Machine-learning estimates for materials that may not exist (not calculations)

With ML-r²SCAN, we obtain for ZrPdPt4 (No. 63) a plasma frequency of 3.81 eV.
With ML-r²SCAN, we obtain for Ba3GaAlGe2 (No. 44) a plasma frequency of 2.06 eV.
With ML-r²SCAN, we obtain for Y2Ni3Ge2 (No. 12) a plasma frequency of 3.40 eV.
With ML-r²SCAN, we obtain for V3Cr8Al (P3m1) a plasma frequency of 2.97 eV.
Calculations on Mg2Ag2Sn (P4/mbm) with ML-r²SCAN yield a plasma frequency of 6.65 eV.
Calculations on Dy3YTe8Mo4 (No. 107) with ML-r²SCAN yield a plasma frequency of 1.44 eV.
Calculations on Ca2Al3Ge (Cm) with ML-r2SCAN, from the Fermi surface yield a mean plasma frequency of 3.51 eV.
With ML-r²SCAN, we obtain for MgAg7Ge2Sn2 (No. 65) a plasma frequency of 5.70 eV.